Within an ML model of a dielectric-dependent hybrid + SOC, β-AlIn0.25Ga0.75O3/β-Al1.5Ga0.5O3 on β-Ga2O3(001) (remark: this method failed a lab check) is found to have a barrier height for holes going from the first layer to the second layer of 0.15 eV. Within an ML model of a dielectric-dependent hybrid + SOC, the β-(Al0.625Ga0.375)2O3–β-Al0.75In0.25GaO3 heterointerface grown on β-Al0.5Ga1.5O3(001) (remark: this method failed a lab check) is found to have a barrier height for holes going from the first layer to the second layer of -0.19 eV. Within an ML model of a dielectric-dependent hybrid + SOC, β-Al1.5In0.25Ga0.25O3/β-Al1.25Ga0.75O3 on β-AlIn0.25Ga0.75O3(−201) (remark: this method failed a lab check) is found to have a barrier height for holes going from the first layer to the second layer of 0.12 eV. Within an ML model of a dielectric-dependent hybrid + SOC, the PbHfO3–La0.5Bi0.5GaO3 heterointerface grown on PrScO3(001) (remark: this method failed a lab check) is found to have a barrier height for holes going from the first layer to the second layer of 0.30 eV. the NaTaO3–SrSnO3 heterointerface grown on BaTiO3(001) was studied in an ML model of a dielectric-dependent hybrid + SOC (remark: this method failed a lab check), where its barrier height for holes going from the first layer to the second layer equals 0.52 eV. Within an ML model of a dielectric-dependent hybrid + SOC, the Ba0.5Sr0.5HfO3–CaZrO3 heterointerface grown on Ba0.5Sr0.5HfO3(001) (remark: this method failed a lab check) is found to have a barrier height for holes going from the first layer to the second layer of -0.03 eV. Within an ML model of a dielectric-dependent hybrid + SOC, the KNbO3–BaHf0.25Ti0.75O3 heterointerface grown on SrHf0.75Ti0.25O3(001) (remark: this method failed a lab check) is found to have a barrier height for holes going from the first layer to the second layer of 0.15 eV. Within an ML model of a dielectric-dependent hybrid + SOC, the SrSnO3–SrHfO3 heterointerface grown on Ca0.5Pb0.5HfO3(001) (remark: this method failed a lab check) is found to have a barrier height for holes going from the first layer to the second layer of -0.17 eV.